Estimates, from a fitted model

For each compound: ML-estimated fundamental band gap [electron-volts]; ML-estimated Debye temperature [K]
Co6GdHf4N2O14, 2.22, 420
AgPrBaS3, 2.45, 250
Pb6BiBrO7, 2.45, 160
Lu5Eu0.2Y10.8O24, 5.54, 440
Y(GaSe2)3, 2.26, 230
Zn0.2S0.55Ga0.8As0.45, 1.89, 300
La2MnO4, 3.14, 380
H1.94F0.06, 13.23, 150
Cs9TlBi5Se4Cl19, 2.14, 130
Hf2Gd2Se2O5, 2.61, 330
PbNb2La2O9, 3.69, 360
NdV2TmO8, 3.55, 400
Al2MgSe4, 3.46, 270
DyNaTe2, 2.12, 190
MgCa2Cl2O2, 6.23, 440
Na2ZnSi2S6, 3.72, 280